Estimates for ideal, clean interfaces

| Compound | Theory | Remark | Work of separation [J/m²] |
|---|---|---|---|
| MgPd(111)/SrHg(110) interface | ML-r2SCAN+rVV10 | - | 2.11 |
| Ru7B3(0001)/TiRu(100) interface | ML-r2SCAN+rVV10 | - | 5.61 |
| RuB2(110)/KMgF3(110) interface | ML-r2SCAN+rVV10 | this method failed a lab check: work of separation | 1.06 |
| LaSn3(110)/VRh3(110) interface | ML-r2SCAN+rVV10 | - | 3.51 |
| P63/mmc V2AlC(0001) on R-3m KSmS2(0001) | ML-r2SCAN+rVV10 | this method failed a lab check: work of separation | 0.44 |
| α-W(111)/BaI2(001) interface | ML-r2SCAN+rVV10 | this method failed a lab check: work of separation | 0.83 |
| MgAu(111)/ThNi2(0001) interface | ML-r2SCAN+rVV10 | - | 2.72 |
| TeO2(110)/BaTe3(100) interface | ML-r2SCAN+rVV10 | - | 0.53 |
| Sb(0001)/Bi2Te3(0001) interface | ML-r2SCAN+rVV10 | this method failed a lab check: work of separation | 0.39 |
| Ta5B6(010)/Ta2GaC(0001) interface | ML-r2SCAN+rVV10 | - | 6.27 |
| NdMg2(111)/hexagonal GaN(0001)A interface | ML-r2SCAN+rVV10 | this method failed a lab check: work of separation | 3.72 |
| CoGe2(201)/LaRh(010) interface | ML-r2SCAN+rVV10 | - | 2.3 |
| PrN(100)/InAs(110) interface | ML-r2SCAN+rVV10 | - | 0.64 |
| W2B(211)/YP(100) interface | ML-r2SCAN+rVV10 | - | 2.72 |
| WB(112)/TaN(10-10) (P-6m2) interface | ML-r2SCAN+rVV10 | - | 2.19 |
| VH2(110)/NiAl(111) interface | ML-r2SCAN+rVV10 | - | 3.06 |
| Ir(001)/Ni2Si(100) stack | ML-r2SCAN+rVV10 | this method has passed no lab check, and failed one on pairs that react | 4.65 |
| Tm(0001)/KLaO2(0001) interface | ML-r2SCAN+rVV10 | this method failed a lab check: work of separation | 0.37 |
| ZrTe3(001)/Ti(10-11) interface | ML-r2SCAN+rVV10 | - | 2.61 |
| HfSi(001)/CaCN2(01-12) interface | ML-r2SCAN+rVV10 | this method failed a lab check: work of separation | 1.22 |
| TbTe(100)/Ba2CaWO6(001) interface | ML-r2SCAN+rVV10 | this method failed a lab check: work of separation | 1.24 |
| Fm-3m K2Te(111) on C2/c BiO2(100) | ML-r2SCAN+rVV10 | - | 0.98 |
| Mg(0001)/MnAl(001) interface | ML-r2SCAN+rVV10 | - | 2.18 |
| P-4m2 InGaP2(100) [zincblende (110)] on I-42d CuGaSe2(101) | ML-r2SCAN+rVV10 | - | 0.69 |